ML estimates (not simulated directly)

amorphous Si36Ta44S20 was studied in ML-r²SCAN+rVV10 (remark: a learned potential made the glass), where its density ρ equals 9.81 g/cm^3.
amorphous hafnium aluminum zirconium oxynitride (Hf0.77Al0.12Zr0.11O1.225N0.476) was studied in ML-r²SCAN+rVV10 (remark: a learned potential made the glass), where its density ρ equals 8.80 g/cm^3.